Please note that all values here are machine-learned estimates of the indicated method's results, not actual calculations or measurements. Some random noise has been added.

We report the ML-predicted HSE06 E_b (neutral pair from neutral constituents, > 0 is attractive) for the complex formed by an yttrium-on-germanium substitution and a copper interstitial in tetragonal GeO₂ as 3.82 eV.
The ML-predicted HSE06 data give the Eb (neutral pair from neutral constituents, positive if bound) for Ag on Si's site next to interstitial Cl in 3C-SiC (F-43m) as 2.04 eV.
ML-predicted HSE06 | a lanthanum-on-scandium substitution adjacent to the copper interstitial in cubic scandium oxide | binding energy Eb (neutral pair from neutral constituents, energy cost of separating the pair) | 1.2 eV
For the (B$_{\mathrm{Ge}}$ + F$_{\mathrm{i}}$) complex in α-germanium, the binding energy E$_b$ (isolated defects minus complex) for neutral pair from neutral constituents at the ML-predicted HSE06 level of theory is 0.7 eV.
Density functional theory with ML-predicted r2SCAN puts the bulk-to-interface segregation energy for the H_i defect at the boundary between Si(111) and a film of VN (remark: an idealized interface) at -0.7 eV.
Result for the Pd/Si(110) heterointerface hosting one Ga atom in place of a host Si atom (remark: an idealized interface), ML-predicted r2SCAN level, dopant segregation energy (positive if the dopant prefers the semiconductor interior to every interface site): -0.9 eV.
Q: What is the ML-predicted r2SCAN best-site segregation energy (interface minus semiconductor interior) for N on a host lattice site at the interface of Eu on SiGe(100) (remark: an idealized interface)? A: about -5.12 eV.
System: a vacancy of Sc next to interstitial Mo in cubic Sc2O3 (Ia-3); functional: ML-predicted HSE06; binding energy (positive if they attract) (between neutral defects): 10.07 eV.
